Machine-learning estimates, not calculations

We ran ML-estimated DFT-HSE06 on migration of the Cd(C)–Vac(C) pair in 4H-silicon carbide (-2 charge state) and found that its migration barrier is 4.11 eV.
When arsenic hopping between interstitial positions in rutile germanium dioxide (+5 charge state) is calculated with ML-DFT-r2SCAN, the migration barrier is 1.34 eV.
We ran ML-estimated DFT-r2SCAN on tungsten hopping between interstitial positions in tetragonal zirconia (+4 charge state) and found that its migration barrier is 2.21 eV.
We ran ML-estimated DFT-r2SCAN on iron hopping between interstitial positions in zinc-blende gallium arsenide (+2 charge state) and found that its migration barrier is 0.66 eV.